Machine-learning estimates, not calculations

With ML-predicted HSE, we obtain for a pair made of an antimony-for-silicon substitution and an interstitial fluorine atom in zinc-blende Si0.5Ge0.5 (ordered alloy phase) (remark: shallow levels aren't counted) a charge-state transition level (0/2+) referenced to the VBM of 0.01 eV.
Calculations on a pair made of a potassium-for-tin substitution and a lutetium-for-tin substitution in tetragonal SnO with estimated HSE (remark: shallow levels aren't counted) yield a charge-state transition level (−/0) referenced to the VBM of 0.19 eV.
With estimated HSE, we obtain for a pair made of a fluorine-for-oxygen substitution and a phosphorus-for-oxygen substitution in periclase (MgO) (remark: shallow levels aren't counted) a charge-state transition level (+/2+) referenced to the VBM of 1.88 eV.
With ML-predicted HSE, we obtain for a pair made of a sodium-for-tungsten substitution and a phosphorus-for-tungsten substitution in 2H-WSe2 (remark: shallow levels aren't counted) a charge-state transition level (3−/2−) referenced to the VBM of 1.11 eV.
Calculations on Sc on Hf's site next to W on Hf's site in HfO2 (Pca21) with surrogate HSE (remark: shallow levels aren't counted) yield a charge-state transition level (0/+) referenced to the VBM of 3.18 eV.
Calculations on a pair made of a tantalum-for-aluminum substitution and a titanium-for-aluminum substitution in corundum (Al2O3) with ML-predicted HSE (remark: shallow levels aren't counted) yield a charge-state transition level (+/2+) referenced to the VBM of 4.23 eV.
With estimated HSE, we obtain for a pair made of the tin vacancy and an interstitial beryllium atom in cassiterite (SnO2) (remark: shallow levels aren't counted) a charge-state transition level (+/2+) referenced to the VBM of 0.61 eV.
With estimated HSE, we obtain for a pair made of a beryllium-for-carbon substitution and a tellurium-for-silicon substitution in 4H-SiC (P63mc) (remark: shallow levels aren't counted) a charge-state transition level (0/+) referenced to the VBM of 0.58 eV.
With ML-estimated HSE, we obtain for a pair made of a carbon self-interstitial and an interstitial sodium atom in C (Fd-3m) (remark: shallow levels aren't counted) a charge-state transition level (−/0) referenced to the VBM of 3.5 eV.
Calculations on a pair made of an arsenic-for-indium substitution and a strontium-for-indium substitution in InGaZnO4 (P2/m) (ordered alloy phase) with surrogate HSE (remark: shallow levels aren't counted) yield a charge-state transition level (−/+) referenced to the VBM of 2.84 eV.
With ML-HSE, we obtain for a pair made of a fluorine-for-arsenic substitution and a sulfur-for-arsenic substitution in ZB GaAs (remark: shallow levels aren't counted) a charge-state transition level (−/+) referenced to the VBM of 1.03 eV.
With surrogate HSE, we obtain for a pair made of a tantalum-for-molybdenum substitution and an interstitial fluorine atom in 2H-MoS2 (remark: shallow levels aren't counted) a charge-state transition level (2−/−) referenced to the VBM of 0.36 eV.
Calculations on a pair made of a chlorine-for-oxygen substitution and a rhenium-for-scandium substitution in cubic Sc2O3 (Ia-3) with ML-estimated HSE (remark: shallow levels aren't counted) yield a charge-state transition level (3+/4+) referenced to the VBM of 1.15 eV.
Calculations on a pair made of an arsenic-for-silicon substitution and a strontium-for-silicon substitution in α-quartz SiO2 (P3221) with ML-estimated HSE (remark: shallow levels aren't counted) yield a charge-state transition level (−/0) referenced to the VBM of 2.41 eV.
Calculations on Al on Ga's site next to Mo on Ga's site in beta-Ga2O3 (C2/m) with estimated HSE (remark: shallow levels aren't counted) yield a charge-state transition level (2+/3+) referenced to the VBM of 1.32 eV.
Calculations on a pair made of a substitutional platinum dopant and an interstitial carbon atom in α-Ge with ML-estimated HSE (remark: shallow levels aren't counted) yield a charge-state transition level (2−/−) referenced to the VBM of 0.71 eV.